## Ga7In6 (R-3m)
ML-r²SCAN results
imaginary part of the interband dielectric function at 3 eV: 4.7

## AgCoY2 (P4/mmm)
ML-r²SCAN results
imaginary part of the interband dielectric function at 3 eV: 10

## RuMnScSi2 (I-4m2)
ML-r²SCAN results
imaginary part of the interband dielectric function at 3 eV: 14

## Au5Y4Si2 (P2/m)
ML-r²SCAN results
imaginary part of the interband dielectric function at 3 eV: 9